Estimates, from a fitted model

For each compound: ML-estimated band gap [eV]; ML-estimated coefficient of linear thermal expansion [10⁻⁶/K]; ML-estimated heat of formation [eV/atom]; ML-estimated ion-clamped dielectric constant
In0.5Al0.5HSe 2.75 16.4 -0.43 5.1
La2Ga0.33Sb0.9Bi0.1S5 1.81 12.7 -1.65 7.5
Li0.04Ag1.96Mo2O7 2.89 15.7 -1.50 5.1
SnTe0.1S0.9 1.00 15.5 -0.47 15.0
RbEu3HgSe4HO0.5 1.37 18.1 -1.63 6.0
CaN2Pb 1.31 11.0 -0.31 8.4
Cu7IMnSe5 1.13 16.7 -0.30 9.3
hexagonal Li0.1Ga1.5Hg0.9Ge0.5N3 [P63mc] 1.89 5.2 -0.21 6.1
tetragonal Ag2ZnSnTe4 [I-42m] 0.68 7.4 -0.24 10.3
Ba2NdTaO6 4.36 7.2 -3.42 4.35
Au0.69Ag0.31Cl2 1.55 24.8 -0.41 5.3
BaLaAgS3 2.67 13.8 -1.91 5.8
CsLuZnSe3 2.56 20.5 -1.59 5.1
Sn2CuN2O2 1.21 6.8 -0.60 6.5
Ba3F3RhS3 1.85 16.1 -2.69 4.20
ZnW0.26Mo0.74O4 3.50 8.2 -1.98 3.84
BaAl2GeSe6 2.54 11.2 -1.16 5.8
MnSiC2 1.27 5.9 0.01 10.7
Zn0.96Mo0.04S 3.32 6.7 -1.02 5.3
LiCr5S8 1.04 11.4 -0.96 9.2
Hg2GeSe3.25O0.75 1.43 10.3 -0.42 8.1
Rb2SrSnO4 3.85 14.5 -2.20 3.31
Li6TlGaP2Se10 2.15 18.0 -0.84 5.5
ErMn1.5Ru0.5O5 1.06 8.1 -2.52 6.3
AgAl0.99Ga0.01O2 3.21 7.3 -2.22 5.1
Y0.13Al0.87N 4.87 5.0 -1.63 4.47
CaS3 2.41 15.7 -1.25 5.6
BaBeGeS4 3.53 12.5 -1.34 4.75
hexagonal Gd3Mg0.45Sr0.05SiS7 [P63] 2.83 11.0 -1.91 6.3
ScAs3O9 4.89 7.5 -1.93 3.04
Cd0.2In2.4Ag0.4Te3.6S0.4 0.83 10.0 -0.41 8.4
Cu3Sb0.83Sn0.17S4 0.91 10.0 -0.31 9.8